# Surrogate-model predictions for known or invented materials (not first-principles results)

- MnFeTl₂F₆ (I4/mmm): ML-HSE06 estimated electronic band gap 3.01 eV
- AlCd₈Ag₁₅Si₈Se₂₄S₈ (P1): ML-HSEsol estimated electronic band gap 1.69 eV